Estimates, from a fitted model

Columns: ML-estimated Young's modulus [GPa]; ML-estimated thermal conductivity [W/mK]; ML-estimated bulk modulus [GPa]
Hf₆Cl₂O₁₁ 192 4.95 156
Ca(HS)₂ 29.2 7.1 20.8
HfNbTaTiCoB5 438 23.3 243
AlB₂Pd₂ 196 27.7 188
Li₀.₉Na₀.₁CoAsO₄ 105 2.87 86
HfCu 134 29.3 123
V₂O 266 23.7 220
Pb0.6Nb0.4 94 4.71 85